These calculated values have been blurred a little, so none is exact.

Checked the approximate r²SCAN metastable transition level above valence band (0/-1) for a La-on-Hf substitution complexed with a Sc-on-Hf substitution in polar orthorhombic HfO₂ (Pca2₁) (remark: the host may rearrange around La_Hf–Sc_Hf(0)) and got about 0.78 eV.
The approximate HSE06 functional places the binding energy (positive if they attract) (between neutral defects) for a C-on-B substitution complexed with a vacancy on the B sublattice in cubic BN at 3.9 eV.
Entry for vacancy-assisted diffusion of substitutional C on O sites in corundum Al₂O₃ (R3̄c, q=-2) (remark: At the highest saddle the closed shell isn't the lowest electronic state): approximate HSE06 top of the highest hop in which the guest moves = about 4.1 eV.
The approximate HSE06 functional places the metastable transition level below conduction band (+2/+1) for a Sn-on-Ga substitution complexed with a vacancy on the Zn sublattice in monoclinic InGaZnO₄ (P2/m, ordered mixed crystal) (remark: the host may rearrange around Sn_Ga–v_Zn(+2); a lower state of Sn_Ga–v_Zn(+2) may be missing) at about 1.71 eV.
Within approximate r²SCAN, the top of the highest hop in which the guest moves for Sc migration by the vacancy mechanism in ZnSe (F-43m, zinc-blende, on Zn's site, paired with a vacancy of Zn, charge -1) comes to about 0.32 eV.
For sample 2 of the contact of amorphous Ti₀.₃₃(Si,Ge)0.67 on Si₀.₅Ge₀.₅ with Ge replaced by S at plane 2, site 4 (2 Ge and 2 Si neighbours), we find the approximate r2SCAN (VASP, relaxed) segregation energy from the bulk to be about -1.37 eV.
Based on approximate HSE06, the binding energy (positive if they attract) (between neutral defects) for a vacancy on the O sublattice complexed with a H interstitial in ferroelectric orthorhombic HfO₂ (remark: the atom fills the vacancy) is estimated at 2.8 eV.
For a system consisting of the As dopant occupying the Ge position surrounded by 8 Ti and 1 Si within amorphous Ti₀.₆₂(Si,Ge)0.38 in contact with Si₀.₅Ge₀.₅ (site 7 of sample 1), the approximate HSE06 (VASP, unrelaxed, k points: 2, spin: True) segregation energy from the bulk is about -1.40 eV.
Here the migration barrier (in all three dimensions) for As migration by the interstitial mechanism in LiTaO3 (R3c, rhombohedral, charge +5) (remark: The lowest form's or the saddle's largest moves, in the smaller cell and then in HSE06, add up to over 0.8 Å, so HSE06's value is less sure) is given by approximate HSE06 as 3.20 eV.
Here the binding energy (positive if they attract) (between neutral defects) for a Ge-on-Ga substitution complexed with an O self-interstitial in beta-Ga₂O₃ is given by approximate HSE06 as about 1.6 eV.
Based on approximate r²SCAN, the binding energy (positive if they attract) (Al_Si(-1) + H_i(-1) → Al_Si–H_i(-2)) for an Al-on-Si substitution complexed with a H interstitial in zircon (ZrSiO₄) is estimated at -0.42 eV.
Density functional theory with approximate PBE0 puts the transition level above valence band (+2/0) for a Ta-on-Zr substitution complexed with a H interstitial in monoclinic ZrO₂ (P2₁/c) at 4.0 eV.
Property: segregation energy (from the interior of GaAs); system: Sb_As or Sb_P at the In₀.₅Ga₀.₅P/GaAs(001) interface (areal density 1.56 × 10¹⁴ cm⁻²); approximate HSE06 value: -0.02 eV.
Method: approximate HSE06; property: partition energy (inside Ge less inside Si); structure: Ga in place of Ge or Si at the interface of Ge on Si(111) (1.95×10¹⁴ per cm²); value: -0.68 eV.
The entry for an Al-on-Zr substitution complexed with a Mg-on-Hf substitution in monoclinic HfZrO₄ (Pc, ordered mixed crystal) (remark: the host may rearrange around Al_Zr–Mg_Hf(0); Al_Zr–Mg_Hf can rearrange into a lower defect; the host may rearrange around Mg_Hf(0)) records the approximate HSE06 binding energy (positive if they attract) (between neutral defects) as 1.40 eV.
Density functional theory with approximate HSE06 puts the energy relative to the main interface site (in place of Si, in the third atomic layer of Si) for Ge on (001) Si with S substitution for either Ge or Si at the interface (areal density 1.69 × 10¹⁴ cm⁻²) at about -0.01 eV.
For Br hopping between interstitial positions in bulk 2H-WS₂ (P6₃/mmc, q=-1) (remark: r2SCAN's barrier changed by -0.40 eV from the smaller supercell to the larger, so it may not be converged in the cell's size), the migration barrier (within the (0 0 1) plane) expected from approximate HSE06 is 1.13 eV.
